# Properties predicted by machine learning for real and hypothetical materials

With ML-HSE06, we obtain for the Pd-Pt-Zn compound Pd2Pt2Zn (space group C2/m) a predicted band gap E_g of 0.00 eV. Calculations on Sr3Al8Cu2Bi2Sb4 (space group P-1) with ML-r²SCAN (remark: without LO-TO splitting) yield an ω_max(Γ) of 330 1/cm. Calculations on AlBAsO (space group Pmc21) with ML-r²SCAN yield a K_0 of 92 GPa. With ML-HSE06, we obtain for NaZnInF6 (space group P42nm) a predicted band gap E_g of 6.36 eV.